Calculated results with some random noise added

The C_Si-C_Si pair in diamond cubic Si [Fd-3m] was studied in approximate HSE06, where its binding energy (attraction positive) for C_Si(0) + C_Si(0) + e⁻ → C_Si–C_Si(-1) equals -0.86 eV. Hf on Al's site next to Hf on Al's site in θ-Al2O3 [C2/m] was studied in approximate HSE06, where its ε(+2/+1) referenced to the valence band edge equals 4.84 eV. A single S atom replacing C as a nearest neighbour of substitutional Mg on the C site in diamond (C) was studied in approximate HSE06, where its pair binding energy at total charge 0 equals 5.81 eV. Within approximate HSE06, a nearest-neighbor pair of a vacant B site and N substituting for B in bulk hexagonal BN (remark: N_B–v_B(+3) can rearrange into a lower defect; a lower state of N_B–v_B(+3) may be missing; N_B–v_B(+3) may not be converged; N_B–v_B(+2) may not be converged) is found to have a position of the +3/+2 level above the VBM of 0.21 eV. Ca in place of one La atom next to Sr at a La site in rhombohedral LaAlO3 [R-3c] was studied in approximate HSE06, where its binding energy when E_F lies at mid-gap equals -0.17 eV. La on Zr's site next to La on Zr's site in monoclinic ZrO2 was studied in approximate HSE06, where its energy released by the reaction La_Zr(-1) + La_Zr(-1) → La_Zr–La_Zr(-2) equals 0.13 eV. Within approximate HSE06, the 1NN complex of the Cd monovacancy with Ag occupying one Cd site in zinc-blende CdTe (remark: Ag_Cd–v_Cd can rearrange into a lower defect) is found to have a depth of the -1/-2 level below the CBM of 0.93 eV. N in place of one O atom paired with a H_i interstitial in cubic Y2O3 [Ia-3] was studied in approximate HSE06 (remark: the host may rearrange around N_O–H_i(+5); N_O–H_i(+5) may not be converged), where its ε(+5/+4) − E_V equals 1.28 eV.